# A fitted model's guesses for known or invented materials (not calculations)

ML-r2SCAN+rVV10 run on HSnSbSe3 (P21/m) finished: hole mass = 0.44 m_e
ML-r²SCAN run on Zr2SiN4 (No. 64) finished: hole mass = 0.81 m_e
ML-r²SCAN run on Sr2YbTaO6 (strontium ytterbium tantalum oxide) (No. 225) finished: hole mass = 3.09 m_e
ML-r²SCAN run on CuHgPu2O8 (copper mercury plutonium oxide) (No. 6) finished: hole mass = 5.0 m_e
ML-r2SCAN+rVV10 run on NpZn2F8 (neptunium zinc fluoride) (No. 12) finished: hole mass = 24.8 m_e
ML-r2SCAN+rVV10 run on SrMgPbS3 (strontium magnesium lead sulfide) (No. 4) finished: hole mass = 1.10 m_e
ML-r²SCAN run on Zn3SiGeO7 (R-3) finished: hole mass = 4.1 m_e
ML-r2SCAN+rVV10 run on ZnTl2Se4 (R-3) finished: hole mass = 1.03 m_e
ML-r2SCAN+U run on CdCa7Mo8O24 (cadmium calcium molybdenum oxide) (No. 3) finished: hole mass = 4.5 m_e
ML-r²SCAN run on Ca2SbF7 (No. 125) finished: hole mass = 3.4 m_e
ML-r²SCAN run on Sm4Lu2In2P2O17 (No. 25) finished: hole mass = 5.3 m_e
ML-r2SCAN+rVV10 run on K3Ba2Na3Ca4Sb4As2 (No. 9) finished: hole mass = 0.99 m_e
ML-r²SCAN run on Lu2WO6 (lutetium tungsten oxide) (No. 15) finished: hole mass = 2.50 m_e
ML-r2SCAN+rVV10 run on C23H28N2O5 (No. 5) finished: hole mass = 13.7 m_e
ML-r²SCAN run on RaGa2Y2O7 (R32) finished: hole mass = 4.0 m_e
ML-r²SCAN run on Ba2H3At (No. 164) finished: hole mass = 0.48 m_e
ML-r2SCAN+rVV10 run on Cs2Rb2HBr3 (No. 65) finished: hole mass = 6.6 m_e
ML-r2SCAN+rVV10 run on C2H8N5O3V (P21/c) finished: hole mass = 6.1 m_e
ML-HSE06 with spin-orbit coupling where it matters, averaged at 300 K, over all directions run on Cs4CI3 (R-3m) finished: mean hole mass in HSE06 = 9.3 mₑ
ML-r2SCAN+U run on Sr7Cu8FeO16 (strontium copper iron oxide) (No. 42) finished: hole mass = 1.40 m_e
ML-r2SCAN+rVV10 run on C18H18Cl2O (No. 2) finished: hole mass = 10.4 m_e
ML-r2SCAN+rVV10 run on Ba3Al2Sb4 (barium aluminum antimonide) (No. 58) finished: hole mass = 0.43 m_e
ML-r2SCAN, without spin-orbit coupling, averaged at 300 K, over all directions run on NpI2Br2O12 (No. 1) finished: mean hole mass = 20.2 mₑ
ML-r²SCAN run on Ba2YPaO6 (C2/m) finished: hole mass = 1.77 m_e
ML-r2SCAN+U run on CaHg2F6 (P-31m) finished: hole mass = 5.3 m_e
ML-r2SCAN+rVV10 run on CsNaBaBr4 (cesium sodium barium bromide) (No. 11) finished: hole mass = 1.73 m_e
ML-r²SCAN run on Zn8Cd7NiPN7F8 (No. 2) finished: hole mass = 2.04 m_e
ML-r2SCAN+rVV10 run on PbAl2Ge2O8 (P-3) finished: hole mass = 5.2 m_e
ML-r2SCAN+rVV10 run on MgHgTe2 (P-4m2) finished: hole mass = 0.65 m_e
ML-r2SCAN+rVV10 run on C5H9N2O4Ru (P21) finished: hole mass = 19.7 m_e
ML-r²SCAN run on SmOF (No. 62) finished: hole mass = 2.22 m_e
ML-r2SCAN+rVV10 run on Sr3Ga4Te2Pt3S11 (P-1) finished: hole mass = 1.81 m_e